{"formula": "rock-salt TbN(100) grown on tetragonal CuGaS₂(101)", "xc": "ML-r2SCAN+rVV10 with HSE06 band edges", "remark": "4f levels left out", "conduction offset (film less substrate) [eV]": -0.67}
{"formula": "hexagonal Li₃P(101̄0) grown on rhombohedral AlF₃(112̄0)", "xc": "ML-r2SCAN+rVV10 with HSE06 band edges", "conduction offset (film less substrate) [eV]": -1.62}